Machine-learning estimates for materials that may not exist (not calculations):

MgY on InP(001) | ML-r2SCAN | interface energy E_int: -2.05 J/m2